Output of a DFT surrogate for possibly hypothetical materials (not calculations).

* orthorhombic As2Be8GeSe7Si2 (space group Pmm2, orthorhombic): ML-r²SCAN electron effective mass m* 0.38 m₀
* triclinic F13In2 (space group P-1, triclinic): ML-r²SCAN electron effective mass m* 21.1 m₀
* triclinic B5Ga18GdN24 (space group P1, triclinic): ML-r²SCAN electron effective mass m* 0.29 m₀
* orthorhombic B3F12FrSr (space group P2_12_12, orthorhombic): ML-r²SCAN electron effective mass m* 0.62 m₀
* Na4Li3Hf4Ge4HO20 (space group P21): ML-r2SCAN+rVV10 electron effective mass m* 0.54 m₀
* rhombohedral O8PbSe2Tl2 (space group R-3m, rhombohedral): ML-r²SCAN electron effective mass m* 0.70 m₀
* triclinic Ca2NaOSb (space group P1, triclinic): ML-r2SCAN+rVV10 electron effective mass m* 0.32 m₀
* monoclinic C12H10Cl2N4Zn (space group C2/c, monoclinic): ML-r2SCAN+rVV10 electron effective mass m* 5.8 m₀
* LiK3ZrSe4 (space group P1): ML-r²SCAN electron effective mass m* 2.34 m₀
* orthorhombic BiCrGeO5 (space group P2_12_12_1, orthorhombic): ML-r2SCAN+U electron effective mass m* 1.50 m₀
* Na2P3 (space group Fmmm): ML-r²SCAN electron effective mass m* 0.53 m₀
* orthorhombic ordered Cs0.8K0.2Br (space group Immm, orthorhombic): ML-r2SCAN+rVV10 electron effective mass m* 0.39 m₀
* monoclinic CeH2CP2O6 (space group C2/m, monoclinic): ML-r2SCAN+U electron effective mass m* 47 m₀
* tetragonal KNpO4Sr (space group I4mm, tetragonal): ML-r²SCAN electron effective mass m* 4.5 m₀
* monoclinic CoGaKS3 (space group P2_1/m, monoclinic): ML-r²SCAN electron effective mass m* 6.7 m₀
* trigonal Cs2O6PdTe (space group P-3m1, trigonal): ML-r²SCAN electron effective mass m* 4.3 m₀
* BaLaAuS3 (space group Pnma): ML-r2SCAN+rVV10 electron effective mass m* 0.92 m₀
* orthorhombic Al3CaNdO7 (space group Cmm2, orthorhombic): ML-r²SCAN electron effective mass m* 0.48 m₀
* monoclinic O48SbSc11W12 (space group P2/m, monoclinic): ML-r2SCAN+U electron effective mass m* 3.1 m₀
* Mg2ZrF8 (space group I-42m): ML-r²SCAN electron effective mass m* 11.7 m₀
* Ag2HgBr4 (space group I-42m): ML-r2SCAN+rVV10 electron effective mass m* 0.29 m₀
* monoclinic BiCd2CrS9Zn4 (space group P2_1, monoclinic): ML-r²SCAN electron effective mass m* 5.5 m₀
* tetragonal Al2B8Ba4Br3NaO18 (space group P4_2nm, tetragonal): ML-r²SCAN electron effective mass m* 0.56 m₀
* pyrochlore Er2O7Ru2: ML-r²SCAN electron effective mass m* 1.25 m₀
* orthorhombic Mn2O14Sb3V3 (space group Pnna, orthorhombic): ML-r2SCAN+U electron effective mass m* 6.4 m₀
* orthorhombic AcAsLi2O2S2 (space group Pbca, orthorhombic): ML-r²SCAN electron effective mass m* 0.90 m₀
* rhombohedral Mg2P6Se9Zn16 (space group R-3, rhombohedral): ML-r2SCAN+rVV10 electron effective mass m* 0.182 m₀
* rhombohedral Cl6In2RbY (space group R3, rhombohedral): ML-r2SCAN+rVV10 electron effective mass m* 1.57 m₀
* orthorhombic CuLiNa2Te2 (space group Ibam, orthorhombic): ML-r²SCAN electron effective mass m* 0.221 m₀
* triclinic C28H22P4O2 (space group P-1, triclinic): ML-r2SCAN+rVV10 electron effective mass m* 4.6 m₀
* K4Cu4Se3S9 (space group P1): ML-r²SCAN electron effective mass m* 1.19 m₀
* orthorhombic AgKS3Th (space group Cmcm, orthorhombic): ML-r2SCAN+rVV10 electron effective mass m* 1.31 m₀